Output of a DFT surrogate

[ML-r²SCAN with HSE06 band edges] wadeite (K₂ZrSi₃O₉), point defect Y_Zr (remark: further charges may be stable): (+1/0) charge transition level above the VBM = 0.7 eV